However they are worded, all statements below give machine-learned estimates of the named method's results, not calculations or measurements. Some random noise has been added.

Going by ML-predicted HSE06, the association energy (energy released on pairing, with all species neutral) for the first-neighbour pair formed by Fe at a site normally held by Cu and one Mn atom in an interstitial position in Cu2O (Pn-3m) should be 1.9 eV.
With ML-predicted HSE06, the binding energy (drop in energy from two distant neutral defects to one neutral pair) for substitutional Fe on the Mg site and Sn at a site normally held by Mg on neighbouring sites in MgO is 1.21 eV.
Our ML-predicted HSE06 estimate of the pairwise binding energy for rutile GeO2 with a single Bi atom replacing O sitting right next to a single In atom replacing Ge (remark: all defects neutral) is 2.41 eV.
What does ML-predicted HSE06 give for the complex binding energy (sum of the two neutral formation energies minus that of the neutral pair) of interstitial Ta and one Pt atom in place of a host Si atom on neighbouring sites in 4H-SiC? 4.94 eV.
Entry for the nearest-neighbour pair of Si substituting for S and a single Fe interstitial in bulk 2H-WS2: ML-predicted HSE06 pair binding energy (neutral charge states, negative if unbound) = 1.8 eV.
We report the ML-predicted HSE06 pair binding strength (energy by which the neutral pair lies below its separate neutral constituents) for an interstitial F atom captured by the V_Hf defect in HfZrO4 (Pc) as 2.1 eV.
